Values estimated by a neural network for materials that may not exist.

ML-r2SCAN meta-GGA gives tetragonal Ca7Ta2NiPd3 (No. 99) an estimated band gap of 0.00 eV.
ML-r²SCAN with HSE06 band edges gives the interface between Ni3B and AlGaAs2 (110) (remark: this method failed a lab check) a Φ_Bn of 0.84 eV.
ML-r2SCAN meta-GGA gives Mn3NiB8OsPd3W8 (P-6m2) an estimated band gap of 0.00 eV.
ML-r2SCAN meta-GGA predicts that tetragonal Sc4Si2C (No. 139) has a bare plasma frequency ω_pl of 1.26 eV.